| Formula | Symmetry | System | Method | Remark | Result |
|---|---|---|---|---|---|
| monoclinic Mg3NbO5 | C2/m, #12 | V_Nb (q = 0) defect, Nb-rich | ML-r²SCAN | - | formation energy E_f 2.15 eV |
| WSe2 monolayer with an amorphous Ti0.8Ga0.2O1.9 overlayer | - | - | ML-r2SCAN with hybrid band edges | a learned potential made the glass; this method failed a lab check | ΔEc (insulator minus the semiconductor) -0.20 eV |
| Be31RhS32 | Immm | (110) surface | ML-r²SCAN | - | surface formation energy 0.64 J m⁻² |
| cubic Cu3SnS4 | P-43m, #215 | V_S (q = 0) defect, S-rich | ML-r²SCAN | - | formation energy E_f 1.51 eV |
| monoclinic LiTl3HgBr3Cl3 | C2/m, #12 | - | ML-r²SCAN | - | ε∞ (r2SCAN) 4.37 |
| CaTa4O11(10-12) on a Cu2CdSiS4(010) substrate | - | - | ML-r2SCAN+rVV10 | this method failed a lab check | work of separation 0.65 J m⁻² |
| tetragonal Sr4ZrTi3O12 | I4mm, #107 | - | ML-HSE | - | predicted band gap 3.53 eV |
| Rh(100) on a ZrC(100) substrate, fit 2 | - | - | ML-r2SCAN+rVV10 | this method failed a lab check | work of separation 3.71 J m⁻² |
| Fe(110)/Sr-terminated orthorhombic perovskite-type SrHfO3(101) interface | - | - | ML-r2SCAN+rVV10 with HSE06 band edges | - | Schottky barrier Φn 1.97 eV |
| Al3In2B3Sb4P4 | Cm | - | ML-r²SCAN | - | ε∞ (r2SCAN) 11.3 |
| monoclinic Na3Fe3Mo2S4O24 | C2/m, #12 | - | ML-r2SCAN+U and HSE06 | - | ε(0) 10.9 |
| Y2TeS | R3m | Y and Te on each other's sites, charge: 0 | ML-r²SCAN | - | formation energy of a pair of neighbouring anti-site defects 7.00 eV |